At the ML-r2SCAN+rVV10 with HSE06 band edges level, a C15 HfMo$_2$(100) contact on orthorhombic InI(010) (remark: this method failed a lab check) shows an electron barrier of 0.59 eV.